Machine-learning estimates, not calculations

At the ML-r2SCAN+rVV10 level, P6_3/mmc C (0001) grown on P-6m2 ZrTe (11-20) shows a work of separation (WoS) of 0.4 J/m2.
According to ML-r2SCAN+rVV10, Fm-3m LaSe (100) grown on Pnma Sr2Sn (001) (remark: this method failed a lab check: work of separation) has a work of separation (WoS) of 0.8 J/m2.